Calculated results with some random noise added

- BN [F-43m], nearest-neighbor pair of a H_i interstitial and a vacant B site: approximate HSE06 charge-conserving binding energy for v_B(-1) + H_i(+1) → v_B–H_i(0) 5.7 eV
- zinc-blende InP [F-43m], Se_P substitution paired with a vacancy on the In site: approximate HSE06 (remark: Se_P–v_In can rearrange into a lower defect; v_In can rearrange into a lower defect) association energy for Se_P(+1) + v_In(-3) → Se_P–v_In(-2) 1.02 eV
- bulk 2H-WSe2, N occupying one Se site immediately neighbouring substitutional Mo on the W site: approximate HSE06 0/-1 thermodynamic level (from VBM) 0.41 eV
- SnO2 [P42/mnm], Ta interstitial carrying total charge +5, rutile: approximate r2SCAN (remark: r2SCAN's barrier changed by -0.42 eV from the smaller supercell to the larger, so it may not be converged in the cell's size; The lowest form's or the saddle's largest moves, in the smaller cell and then in HSE06, add up to over 0.8 Å, so HSE06's value is less sure) energy barrier for diffusion (excluding formation) (along [1 0 0]) 0.95 eV
- hafnon, HfSiO4, boron replacing a silicon atom next to a vacant oxygen site: approximate HSE06 (remark: B_Si–v_O(-4) has rearranged away from the named sites; some electrons of B_Si–v_O(-4) may be the host's own; B_Si–v_O(-4) may not be converged; B_Si–v_O(-5) has rearranged away from the named sites; some electrons of B_Si–v_O(-5) may be the host's own; B_Si–v_O(-5) may not be converged) (-4/-5) level measured from the valence band maximum 7.27 eV
- ZrSiO4 [I41/amd], As migration by the interstitial mechanism, zircon-type, charge -1: approximate r2SCAN rate-limiting migration barrier (along [0 0 1]) 1.24 eV
- rutile TiO2, Ga_Ti-Mg_Ti complex: approximate HSE06 (remark: sensitive to the host's soft mode; Ga_Ti–Mg_Ti(0) may not be converged) (0/-3) level measured from the valence band maximum 0.98 eV
- wurtzite AlN, Be_Al-Ge_Al complex: approximate HSE06 charge-neutral pair binding energy 5.53 eV